Within ML-r2SCAN with HSE06 band edges, the TaV2/4H-SiC(0001) metal-semiconductor junction (remark: this method failed a lab check) is found to have a p-SBH of 2.08 eV.

Within ML-r²SCAN, Ba5Pt2Au2 in Cmce, no. 64 is found to have a density of states at the Fermi level of 0.595 per eV per atom.

Within ML-r2SCAN+U, Sb3AsO5F7 in P-4 is found to have a magnetization M of 0.001 μB per atom.

Within ML-r²SCAN, Ta10Ni6Ru6PtRh2 in P4mm is found to have an ε2^inter(0.5 eV) of 68.

Within ML-r2SCAN+rVV10, I4/mmm WSi2(001) on Pmmn NbNi3(010) is found to have a CPD of 0.00 eV.

LaNiPbIn5 in P-3m1, no. 164 was studied in ML-r²SCAN, where its L* equals 84.3.

Within ML-r²SCAN, TbTi2Si2 in I4/mmm is found to have an elastic constant C66 of 102.3 GPa.

SnSiS3 in Pnma, no. 62 was studied in ML-r2SCAN+rVV10, where its elastic constant C33 equals 43 GPa.